Machine-learning estimates, not calculations

At the ML-r2SCAN+rVV10 level, HfB$_{12}$(111) on a Te$_4$O$_9$(0001) substrate (remark: this method failed a lab check: work of separation) shows an ideal work of separation (W$_{sep}$) of 2.3 J/m2.
At the ML-r2SCAN+rVV10 level, FePt(100) on a CaMoO$_4$(101) substrate (remark: this method failed a lab check: work of separation) shows an ideal work of separation (W$_{sep}$) of 0.9 J/m2.